Approximate values: calculated results with some random noise added.

In the case of Nb on Hf's site next to S on O's site in monoclinic HfO2 (P21/c) (remark: a level of Nb_Hf–S_O may be missing), the metastable (+4/+5) defect level below the bottom of the conduction band from approximate HSE06 is 3.5 eV.
For the metastable (−1/0) defect level below the bottom of the conduction band for the fluorine–indium complex (F_{i}–In_{Ga}) in GaN (gallium nitride) (remark: In_Ga–F_i can rearrange into a lower defect), the approximate HSE06 value is about 2.9 eV.
At the approximate HSE06 level, the metastable (+1/+2) defect level below the bottom of the conduction band for the magnesium–carbon complex (Mg_{Ga}–C_{N}) in GaN (gallium nitride) is 1.60 eV.
The entry for a silicon vacancy (V_{Si}) in hafnon (hafnium silicate) (remark: v_Si(0) can rearrange into a lower defect; v_Si can rearrange into a lower defect) records the approximate HSE06 metastable (0/+1) defect level below the bottom of the conduction band as 6.82 eV.
For reference, the approximate HSE06 metastable (+2/+3) defect level below the bottom of the conduction band for C on N's site next to Mg on Al's site in wurtzite AlN (P63mc) is about 5.38 eV.
Property: metastable (−2/−1) defect level below the bottom of the conduction band; system: the vacancy–niobium complex (V_{Sn}–Nb_{Sn}) in cassiterite (tin dioxide) (remark: Nb_Sn–v_Sn can rearrange into a lower defect); approximate HSE06 value: about 1.6 eV.
For reference, the approximate HSE06 metastable (+3/+4) defect level below the bottom of the conduction band for the hafnium–carbon complex (Hf_{Ga}–C_{O}) in monoclinic gallium oxide (remark: the host may rearrange around C_O–Hf_Ga(+3)) is about 2.2 eV.
As for the titanium–germanium complex (Ti_{Zr}–Ge_{Zr}) in monoclinic zirconia, the metastable (−2/−1) defect level below the bottom of the conduction band with approximate HSE06 comes out at 2.1 eV.
The predicted metastable (−1/0) defect level below the bottom of the conduction band for C on O's site next to Sc on Zr's site in monoclinic ZrO2 (P21/c), using approximate HSE06, is about 1.70 eV.
Within the approximate HSE06 approximation, the metastable (+2/+3) defect level below the bottom of the conduction band for the silicon–hafnium complex (Si_{La}–Hf_{La}) in hexagonal lanthanum oxide takes the value about 5.0 eV.
In the case of the hydrogen–nitrogen complex (H_{i}–N_{C}) in 3C-silicon carbide, the metastable (0/+1) defect level below the bottom of the conduction band from approximate HSE06 is 2.1 eV.
Approximate HSE06 puts the metastable (−3/−2) defect level below the bottom of the conduction band for the tungsten–lanthanum complex (W_{Hf}–La_{Hf}) in HfZrO4 (HZO) (Pc, ordered arrangement of the alloy atoms) at about 0.93 eV.
[approximate HSE06] The metastable (−2/−1) defect level below the bottom of the conduction band for Ga on Mg's site next to Li on Mg's site in MgO (Fm-3m) is -0.2 eV.
Modelling the hydrogen–fluorine complex (H_{i}–F_{i}) in alpha-quartz silica with approximate HSE06, one finds that the metastable (−2/−1) defect level below the bottom of the conduction band is 2.57 eV.
Next is the silicon–nitrogen complex (Si_{La}–N_{O}) in A-type lanthanum oxide, where approximate HSE06 puts the metastable (+3/+4) defect level below the bottom of the conduction band at 3.66 eV.
As for the phosphorus–nitrogen complex (P_{Si}–N_{O}) in hafnon (hafnium silicate), the metastable (−2/−1) defect level below the bottom of the conduction band with approximate HSE06 comes out at 2.08 eV.
